Estimates for ideal, clean interfaces

[ML-predicted r²SCAN+rVV10] Sr(001) coating on MgB-terminated MgB₂(101̄4) (aluminium diboride type) (remark: this method has passed no lab check, and failed one on pairs that react): work of separation = 1.6 J/m²
[ML-predicted r²SCAN+rVV10] hexagonal AuSn(0001)/hexagonal WC(112̄0) junction: work of separation = 2.8 J/m²
[ML-predicted r²SCAN+rVV10] cubic KBr(110)/cubic HfPdSn(110) junction: work of separation = 0.9 J/m²
[ML-predicted r²SCAN+rVV10] CuZn(110) coating on Na₂O(111) (antifluorite type) (remark: this method failed a lab check: a work of adhesion's change between two substrates): work of separation = 0.7 J/m²
[ML-predicted r²SCAN+rVV10] tetragonal Nb₅Te₄(100)/orthorhombic CaAg(111) junction: work of separation = 0.8 J/m²
[ML-predicted r²SCAN+rVV10] Ta(110) coating on Al-terminated Nb₂AlC(0001) (211 MAX type) (remark: this method has passed no lab check, and failed one on pairs that react): work of separation = 4.4 J/m²
[ML-predicted r²SCAN+rVV10] orthorhombic Ti₆Ge₅(010)/hexagonal Nd(0001) junction: work of separation = 2.6 J/m²
[ML-predicted r²SCAN+rVV10] MgAgAs-type HoAuSn(110)/tetragonal SnO₂(110) junction: work of separation = 2.3 J/m²